Estimated by a model fitted to DFT

[surrogate DFT-HSE06] HfO2 (space group Pca21), As on Hf's site next to Ta on Hf's site: E_bind (As_Hf• + Ta_Hf• -> (As_Hf–Ta_Hf)••, energy cost of separating the pair) = 0.18 eV
[surrogate DFT-HSE06] θ-Al2O3 (space group C2/m), Si on Al's site next to W on Al's site: E_bind (Si_Al• + W_Al× -> (Si_Al–W_Al)•, energy cost of separating the pair) = 0.08 eV
[ML-predicted DFT-HSE06] 4H-SiC, gold incorporated on the silicon sublattice paired with lutetium incorporated on the carbon sublattice (Au_Si–Lu_C): E_bind (Au_Si× + Lu_C••• -> (Au_Si–Lu_C)•••, energy cost of separating the pair) = 2.54 eV